Surrogate-model predictions

{"formula": "tetragonal TiAl3(001) covered by tetragonal ZrAl3(001)", "xc": "ML-r²SCAN+rVV10", "W_sep [J/m²]": 4.3}
{"formula": "tetragonal NbRu(101) covered by tetragonal NbIr(100)", "xc": "ML-r²SCAN+rVV10", "W_sep [J/m²]": 5.02}
{"formula": "R-3m Ba3Nb2O8(0001) on P-3m1 CaO2H2(0001)", "xc": "ML-r²SCAN+rVV10", "W_sep [J/m²]": 0.77}
{"formula": "cubic ZrB12(111) covered by cubic Co(111)", "xc": "ML-r²SCAN+rVV10", "W_sep [J/m²]": 5.56}
{"formula": "orthorhombic Ag3PS4(010) covered by hexagonal Zr(0001)", "xc": "ML-r²SCAN+rVV10", "remark": "this method failed a lab check: work of separation", "W_sep [J/m²]": 3.23}
{"formula": "tetragonal NdOCl(001) covered by hexagonal PtSn(10-11)", "xc": "ML-r²SCAN+rVV10", "remark": "this method failed a lab check: work of separation", "W_sep [J/m²]": 0.47}
{"formula": "Pm-3m NbO(100) on I4/mcm RbN3(112)", "xc": "ML-r²SCAN+rVV10", "remark": "this method failed a lab check: work of separation", "W_sep [J/m²]": 0.79}
{"formula": "cubic CdS(100) covered by cubic PrHg(100)", "xc": "ML-r²SCAN+rVV10", "remark": "this method failed a lab check: work of separation", "W_sep [J/m²]": 2.52}
{"formula": "Pnma ZrGe(001) on P-3m1 La2O3(01-11)", "xc": "ML-r²SCAN+rVV10", "remark": "this method failed a lab check: work of separation", "W_sep [J/m²]": 1.68}
{"formula": "I4/mmm VNi3(101) on R-3m RbTmO2(10-14)", "xc": "ML-r²SCAN+rVV10", "remark": "this method failed a lab check: work of separation", "W_sep [J/m²]": 2.47}
{"formula": "rhombohedral PtCoO2(11-20) covered by cubic AuZn(100)", "xc": "ML-r²SCAN+rVV10", "W_sep [J/m²]": 2.63}
{"formula": "cubic InP(111)A covered by cubic Au(111)", "xc": "ML-r²SCAN+rVV10", "remark": "this method failed a lab check: work of separation", "W_sep [J/m²]": 1.61}
{"formula": "tetragonal Ta2Si(101) covered by cubic YNi2(100)", "xc": "ML-r²SCAN+rVV10", "W_sep [J/m²]": 3.85}
{"formula": "P-31m Ta2N(0001) on I4/mmm Cs2HgO2(001)", "xc": "ML-r²SCAN+rVV10", "remark": "this method failed a lab check: work of separation", "W_sep [J/m²]": 0.88}
{"formula": "orthorhombic Ag3Sn(001) covered by tetragonal NbRu(101)", "xc": "ML-r²SCAN+rVV10", "W_sep [J/m²]": 3.08}
{"formula": "Fm-3m MgO(100) on F-43m NbRuSb(110)", "xc": "ML-r²SCAN+rVV10", "W_sep [J/m²]": 0.9}
{"formula": "rhombohedral RbHoSe2(0001) covered by hexagonal Sr(10-10)", "xc": "ML-r²SCAN+rVV10", "remark": "this method failed a lab check: work of separation", "W_sep [J/m²]": 0.82}
{"formula": "cubic NaBr(110) covered by rhombohedral NdAlO3(10-14)", "xc": "ML-r²SCAN+rVV10", "W_sep [J/m²]": 0.56}
{"formula": "cubic NiSi2(111) covered by cubic ZrN(100)", "xc": "ML-r²SCAN+rVV10", "W_sep [J/m²]": 2.17}
{"formula": "Au(111)/IrSi(011)", "xc": "ML-r²SCAN+rVV10", "remark": "this method has passed no lab check, and failed one on pairs that react", "W_sep [J/m²]": 2.36}
{"formula": "C2/c Pd5B2(100) on Pca21 HfO2(210)", "xc": "ML-r²SCAN+rVV10", "remark": "this method failed a lab check: work of separation", "W_sep [J/m²]": 1.4}
{"formula": "orthorhombic Cr3C(010) covered by hexagonal Lu(10-10)", "xc": "ML-r²SCAN+rVV10", "W_sep [J/m²]": 4.22}
{"formula": "monoclinic ZnSiO3(110) covered by orthorhombic Cu3Al(100)", "xc": "ML-r²SCAN+rVV10", "remark": "this method failed a lab check: work of separation", "W_sep [J/m²]": 1.32}
{"formula": "tetragonal TiGa3(101) covered by cubic Au(111)", "xc": "ML-r²SCAN+rVV10", "W_sep [J/m²]": 2.64}